Learned estimates of DFT results (not calculations).

KPr₈Si₁₂Rh₆ in Amm2 by ML-r2SCAN → ΔE_f -0.9 eV atom⁻¹
amorphous Ag41Si10Se49 by ML-r2SCAN+rVV10 (remark: a learned potential made the glass) → Young modulus 33 GPa
Ga-Te-Sb glass (37 at.% Te and 24 at.% Sb, balance Ga) by an ML model of a learned potential → mass density ρ_m 5.4 g/cm³
SnS2 in P63mc, Ag on Sn's site by an ML model of the study of a defect (r2SCAN+rVV10, against HSE06's band edges, with one trapped carrier's self-interaction removed) (remark: further charges may be stable) → ΔH_f of the defect at E_F = E_VBM + E_g/2 in its most favorable growth limit 1.8 eV